Estimated by a model fitted to DFT

| crystal | method | remark | ideal work of separation [J m-2] |
|---|---|---|---|
| cubic VH2(111)/monoclinic HfTe3(001) | estimated r²SCAN+rVV10 | - | 0.81 |
| monoclinic NbSb2(10-1)/tetragonal MnIr(101) | estimated r²SCAN+rVV10 | - | 2.19 |
| B32 LiGa(110)/γ-Sr2GeSe4(100) | estimated r²SCAN+rVV10 | this method failed a lab check: work of separation | 0.76 |
| cubic Fe(110)/orthorhombic Cr3C2(100) | estimated r²SCAN+rVV10 | - | 5.04 |
| cubic NiMnSb(111)/cubic VH2(111) | estimated r²SCAN+rVV10 | - | 2.57 |
| Pm-3m NbRh3(111) on I4/mcm Ir3Si(101) | estimated r²SCAN+rVV10 | - | 5.53 |
| Fm-3m Al(110) on Fm-3m Au(111) | estimated r²SCAN+rVV10 | - | 2.52 |
| monoclinic MoO2(100)/orthorhombic BaAg2(011) | estimated r²SCAN+rVV10 | - | 1.26 |
| Pm-3m TiIr3(100) on I-42d ZnSnP2(110) | estimated r²SCAN+rVV10 | this method failed a lab check: work of separation | 3.69 |
| body-centered cubic Na(110)/AlB2-type ThNi2(10-11) | estimated r²SCAN+rVV10 | - | 0.93 |
| cubic Ir(100)/cubic YIr2(110) | estimated r²SCAN+rVV10 | - | 4.73 |
| tetragonal TiAl3(101)/trigonal BaSb2O6(11-20) | estimated r²SCAN+rVV10 | this method failed a lab check: work of separation | 3.33 |